trigonal MnPtTiO$_6$ (space group #163) / ML-r2SCAN+U / ΔE to next CB (same spin): 0.01 eV
Tl2CaMnCl6 (space group #87) / ML-r2SCAN+U / ΔE to next CB (same spin): 0.16 eV
Na8Np3UIn4Cl24 (space group C2/m) / ML-r2SCAN+rVV10 / ΔE to next CB (same spin): 0.01 eV
monoclinic Na$_2$Tl$_3$PuO$_6$ (space group #12) / ML-r²SCAN / ΔE to next CB (same spin): 0.07 eV